# Approximate values from a learned model for known or invented materials (not first-principles results)

Formula & Symmetry & System & Method & Remark & Result \\
\hline
AcSeF & P-6m2 & - & ML-hybrid DFT (HSE06) & - & electronic dielectric constant 4.97 \\
Nb on a Ga$_2$AsSb(001) substrate & - & - & ML-DFT (r2SCAN) & - & interface energy 0.20 J/m^2 \\
Y3Rh3Sb4 & Cmm2 & interstitial Sb & ML-hybrid DFT (HSE06) & further charges may be stable & (0/+1) charge transition level above the VBM 0.58 eV \\
CdRbSiTe$_4$Tl & No. 23 & (110) face & ML-DFT (r2SCAN) & - & E$_{vac}$ − E$_{VBM}$ 4.08 eV \\
Sr$_2$SnC$_3$ (strontium tin carbide) & No. 82 & (100) face & ML-DFT (r2SCAN) & - & γ$_{surf}$ 0.55 J/m^2 \\
La-Ni-Co compound La$_3$Ni$_4$Co$_4$ & No. 71 & - & ML-DFT (r2SCAN) & - & B$_0$ 97 GPa \\
AsC$_4$Li$_4$ & No. 11 & (102) face & ML-DFT (r2SCAN) & - & workfunction 2.98 eV \\
TiCu2P2 & P-3m1 & - & ML-DFT (r2SCAN) & - & enthalpy of formation -0.61 eV/atom \\
LaIrC & P42/mmc & (102) surface & ML-DFT (PBEsol) & - & workfunction 3.14 eV \\
amorphous Ge54Al39La7 oxynitride with 17% N & - & - & ML-DFT (r2SCAN) & a learned potential made the glass & formation energy -2.31 eV/atom \\
Co3Nb on amorphous HfO2 & - & - & ML-DFT (r2SCAN) & a learned potential made the glass; this method failed a lab check & Φ$_m$,eff 4.08 eV \\
AlAs0.25Sb0.75/Al0.25Ga0.75As0.4375Sb0.5625 on GaSb(001) & - & - & ML-HSE06 + SOC & this method failed a lab check & ΔE$_v$ (AlAs$_{0.25}$Sb$_{0.75}$ relative to Al$_{0.25}$Ga$_{0.75}$As$_{0.4375}$Sb$_{0.5625}$) -0.32 eV \\
Cs$_2$Te (cesium telluride) & No. 225 & interstitial Cs (Cs$_\text{i}$), growth conditions giving the lowest defect formation energy & ML-r2SCAN+rVV10 with HSE06 band edges & further charges may be stable & ΔH$_f$ (E$_F$ = E$_{VBM}$ + E$_g$/2) -0.23 eV \\
BaRuO3 & Pna21 & (120) surface, from the bulk band edges & ML-hybrid DFT (HSE06) & - & E$_{vac}$ − E$_{VBM}$ 4.87 eV \\
bcc Zn & - & dilute Te dopant & ML-DFT (r2SCAN) & - & dissolution energy from the elemental solute 1.18 eV \\
Hg2ZnSe2S & C2/c & (11-1) surface & ML-r2SCAN+rVV10 & - & γ$_{surf}$ 0.35 J/m^2 \\
amorphous tin gallium zinc oxide (Ga/(Sn+Ga+Zn) = 0.35, Zn/(Sn+Ga+Zn) = 0.27) & - & - & ML-r2SCAN+rVV10 & a learned potential made the glass & modulus of elasticity in tension 119 GPa \\
ScAg2Ga & P42/n & Ga and Ag on each other's sites, charge: 0 & ML-DFT (r2SCAN) & - & total energy change on exchanging the positions of two nearby atoms 0.42 eV \\
Ba$_3$CaO$_4$ (barium calcium oxide) & No. 65 & Li substituting for Ca (LiCa) & ML-r2SCAN with HSE06 band edges & further charges may be stable & (−1/0) charge transition level above the VBM 0.44 eV \\
Ge$_3$LaS$_3$Sb$_3$Se$_9$ & No. 161 & - & ML-HSE06 + SOC & - & effective mass of a hole (m*$_h$) 1.31 m₀ \\
Al$_3$As$_3$GaGe$_2$Sb & No. 160 & (11-20) face & ML-DFT (r2SCAN) & - & E$_{vac}$ − E$_{VBM}$ 5.05 eV \\
B$_4$La$_6$PdSi$_4$Zr$_4$ & No. 65 & - & ML-DFT (r2SCAN) & - & B$_0$ 84 GPa \\
amorphous hafnium strontium oxide (Sr/(Hf+Sr) = 0.1) & - & - & ML-r2SCAN+rVV10 & a learned potential made the glass & density 8.95 g/cm^3 \\
Y-Sc-Ir compound YSc$_2$Ir$_3$ & No. 123 & (113) face & ML-DFT (r2SCAN) & - & workfunction 3.47 eV \\